Provenance: each value below was estimated by a machine-learned model emulating the named method, and none was calculated or measured. Some random noise has been added.

For Se on the Te sublattice immediately neighbouring Ti at an interstitial site in ZnTe (F-43m), the surrogate HSE06 neutral complex binding energy is about 0.4 eV.
According to surrogate HSE06, the defect-pair binding energy (all species neutral, positive for attraction) for an interstitial Ag atom as a nearest neighbour of an interstitial W atom in Sc2O3 equals -0.1 eV.
In this work, the binding energy (cost of moving the two defects far apart, all species neutral) for the nearest-neighbour pair of Li at an interstitial site and Y substituting for Hf in HfO2 (P21/c) at the surrogate HSE06 level is about 5.2 eV.
For an extra Cl atom on the monolayer as a nearest neighbour of the Ca_Mo substitutional defect in monolayer MoSe2, the binding energy (neutral pair relative to its separate neutral parts, positive if bound) expected from surrogate HSE06 is 1.2 eV.
For substitutional Re on the Ce site next to an empty Ce lattice site in CeO2, we find the surrogate HSE06 pair binding strength (energy by which the neutral pair lies below its separate neutral constituents) to be 1.5 eV.
Within the surrogate HSE06 approximation, the pair binding energy for Ru at an interstitial site and H at an interstitial site on neighbouring sites in hexagonal La2O3 (remark: all defects neutral) takes the value 0.8 eV.
Our surrogate HSE06 estimate of the binding energy (drop in energy from two distant neutral defects to one neutral pair) for a complex of Zr occupying one Ga site and N occupying one O site at nearest-neighbour separation in β-Ga2O3 is 2.1 eV.
The neutral-pair binding energy that surrogate HSE06 assigns to O substituting for S in the first coordination shell of the Ta adatom in monolayer MoS2 is about 1.60 eV.
System: one Pd atom in an interstitial position next to C at a site normally held by Ti in anatase TiO2 (remark: all defects neutral); functional: surrogate HSE06; binding energy: 0.80 eV.
Surrogate HSE06 neutral-pair binding energy (positive when the pair is more stable than its separate neutral parts) for a single Si atom replacing O with Si substituting for O as its nearest neighbour in Cu2O: 0.0 eV.
As for an interstitial Ta atom paired with Hf at an interstitial site at nearest-neighbour distance in BN (P63/mmc), the binding energy (neutral pair relative to its separate neutral parts, positive if bound) with surrogate HSE06 comes out at about 2.3 eV.
System: an adsorbed Ag atom in the first coordination shell of Ta on the W sublattice in monolayer WS2 (remark: all defects neutral); functional: surrogate HSE06; pairwise binding energy: 2.1 eV.
Note that the surrogate HSE06 association energy (energy released on pairing, with all species neutral) for the W monovacancy adjacent to Pd on the W sublattice in bulk 2H-WSe2 is about 0.53 eV.
For a defect pair in bulk 2H-WS2 with the F_S substitutional defect next to one P atom in place of a host W atom, surrogate HSE06 gives the neutral binding energy (referenced to the two isolated neutral defects, positive if pairing is favoured) as 2.2 eV.
Result for one Ga atom in place of a host La atom with one Y atom in place of a host La atom as its nearest neighbour in La2O3 (P-3m1), surrogate HSE06 level, binding energy (neutral pair relative to its separate neutral parts, positive if bound): 0.59 eV.
Method: surrogate HSE06; property: binding energy (separated minus paired, all defects neutral); structure: Te occupying one As site directly beside one Si atom in place of a host As atom in zinc-blende AlAs; value: 2.1 eV.
Going by surrogate HSE06, the defect-pair binding energy (all species neutral, positive for attraction) for the 1NN complex of one O atom in an interstitial position with Sb occupying one Ge site in quartz-type GeO2 should be about 2.84 eV.
